formula & space group & system & method & result \\
\hline
Cs$_3$STe$_2$ & #157 & (10$\bar{1}$1)-oriented surface & ML-r2SCAN & IP 3.28 eV \\
HfLi$_2$N$_4$W & #7 & - & ML-r2SCAN & valence-band hole effective mass 1.42 m0 \\